Machine-learning estimates, not calculations

1. ferroelectric orthorhombic hafnium dioxide, W-Lu pair (W_Hf–Lu_Hf): estimated DFT-HSE06 binding energy (positive if they attract) (Lu_Hf(-1) + W_Hf(-4) → Lu_Hf–W_Hf(-5)) -0.38 eV